Estimates for ideal, clean interfaces

We ran surrogate r2SCAN+rVV10 on I4/mmm ZrAl3(101) on P4/mbm Mo3B2(201) and found that its W_sep is 3.59 J m⁻².
When hexagonal VB2(10-12) on cubic Fe(100) is calculated with surrogate r2SCAN+rVV10, the W_sep is 5.54 J m⁻².
We ran surrogate r2SCAN+rVV10 on monoclinic MnPS3(001) on hexagonal CdBr2(0001) and found that its W_sep is 0.19 J m⁻².
When orthorhombic Cu2CdSiS4(010) on rhombohedral RbNdS2(0001) is calculated with surrogate r2SCAN+rVV10, the W_sep is 0.27 J m⁻².
When tetragonal Sn(100) on tetragonal Bi2O2Se(112) is calculated with surrogate r2SCAN+rVV10 (remark: this method failed a lab check: work of separation), the W_sep is 0.62 J m⁻².
When Pm-3m ZrIr3(100) on Pm-3m NbIr3(100) is calculated with surrogate r2SCAN+rVV10, the W_sep is 8.01 J m⁻².
We ran surrogate r2SCAN+rVV10 on cubic NiMnSb(111) on orthorhombic ZrSi(010) and found that its W_sep is 2.74 J m⁻².
We ran surrogate r2SCAN+rVV10 on hexagonal Ti(0001) on tetragonal TaRu(101) and found that its W_sep is 4.67 J m⁻².
We ran surrogate r2SCAN+rVV10 on R-3m Sr3V2O8(01-12) on Fd-3m La2Hf2O7(110) and found that its W_sep is 1.01 J m⁻².
When orthorhombic CoB(001) on cubic YB12(111) is calculated with surrogate r2SCAN+rVV10, the W_sep is 5.33 J m⁻².
We ran surrogate r2SCAN+rVV10 on Zr(0001) on HfC(001) (rock salt structure) (remark: this method has passed no lab check, and failed one on pairs that react) and found that its W_sep is 3.08 J m⁻².
When monoclinic CuAl(001) on hexagonal Ru(0001) is calculated with surrogate r2SCAN+rVV10, the W_sep is 3.94 J m⁻².